# Neural-network predictions for known or invented materials (not calculations)

ML-r2SCAN+rVV10 with HSE06 band edges predicts that AlN(112̄0) with a MgB₄(101) overlayer has a VBM of MgB₄ relative to AlN of 3.39 eV. ML-r2SCAN+rVV10 with HSE06 band edges predicts that BaO₂(001) with a Ba₂ZrO₄(001) overlayer has a VBM of Ba₂ZrO₄ relative to BaO₂ of 0.20 eV.